Mg2MnPt3Sb4 [P-4m2] by ML-DFT (r2SCAN) => bulk resistivity × electron mean free path 26.3 ×10⁻¹⁶ Ω m²
P8CoAl2 [R-3m] by ML-DFT (r2SCAN) => bulk resistivity × electron mean free path 36.1 ×10⁻¹⁶ Ω m²
Mn2Al3B2Rh3 [Fmmm] by ML-DFT (r2SCAN) => bulk resistivity × electron mean free path 24.7 ×10⁻¹⁶ Ω m²
Y5PdZn4 [P4/mmm] by ML-DFT (r2SCAN) => bulk resistivity × electron mean free path 15.2 ×10⁻¹⁶ Ω m²
Ca3Cu4 [R-3] by ML-DFT (r2SCAN) => bulk resistivity × electron mean free path 20.1 ×10⁻¹⁶ Ω m²
BaAu4Ga2W [R-3m] by ML-DFT (r2SCAN) => bulk resistivity × electron mean free path 18.9 ×10⁻¹⁶ Ω m²
Tb3Mn2Ir2Rh3 [C2/m] by ML-DFT (r2SCAN) => bulk resistivity × electron mean free path 25.3 ×10⁻¹⁶ Ω m²
BaIn4Cu2Ti [R-3m] by ML-DFT (r2SCAN) => bulk resistivity × electron mean free path 25.1 ×10⁻¹⁶ Ω m²
Ta4PtSi [P4/mcc] by ML-DFT (r2SCAN) => bulk resistivity × electron mean free path 18.9 ×10⁻¹⁶ Ω m²
LiMn3ZnSi7 [Pmm2] by ML-DFT (r2SCAN) => bulk resistivity × electron mean free path 41.2 ×10⁻¹⁶ Ω m²
ZrTiSi2 [P2/c] by ML-DFT (r2SCAN) => bulk resistivity × electron mean free path 33.7 ×10⁻¹⁶ Ω m²
La3NiGa8 [R3m] by ML-DFT (r2SCAN) => bulk resistivity × electron mean free path 23.8 ×10⁻¹⁶ Ω m²
SrMg6GeSb3 [P-6m2] by ML-DFT (r2SCAN) => bulk resistivity × electron mean free path 48.9 ×10⁻¹⁶ Ω m²
Hf6Ni3Ag18Ir2 [C2/m] by ML-DFT (r2SCAN) => bulk resistivity × electron mean free path 22.4 ×10⁻¹⁶ Ω m²
MnRh2Ga3 [Cmcm] by ML-DFT (r2SCAN) => bulk resistivity × electron mean free path 20.0 ×10⁻¹⁶ Ω m²
V2MnNiIr2In2 [P-4m2] by ML-DFT (r2SCAN) => bulk resistivity × electron mean free path 16.6 ×10⁻¹⁶ Ω m²
TaNbB4 [Immm] by ML-DFT (r2SCAN) => bulk resistivity × electron mean free path 7.2 ×10⁻¹⁶ Ω m²
SrCu6Te6S [P2] by ML-DFT (r2SCAN) => bulk resistivity × electron mean free path 573 ×10⁻¹⁶ Ω m²
Zr9Ge4MoO6 [P-6m2] by ML-DFT (r2SCAN) => bulk resistivity × electron mean free path 22.5 ×10⁻¹⁶ Ω m²
Sc3Pt7Si4 [C2/m] by ML-DFT (r2SCAN) => bulk resistivity × electron mean free path 23.2 ×10⁻¹⁶ Ω m²
PuMn6PtSe3S3 [I-4m2] by ML-DFT (r2SCAN) => bulk resistivity × electron mean free path 165 ×10⁻¹⁶ Ω m²
Sc2Mg2AgPt2Zn [P-4m2] by ML-DFT (r2SCAN) => bulk resistivity × electron mean free path 11.2 ×10⁻¹⁶ Ω m²
HfPd8Sn2 [C2/m] by ML-DFT (r2SCAN) => bulk resistivity × electron mean free path 18.0 ×10⁻¹⁶ Ω m²
Sr2IrPt2C3 [Immm] by ML-r2SCAN+rVV10 => bulk resistivity × electron mean free path 21.8 ×10⁻¹⁶ Ω m²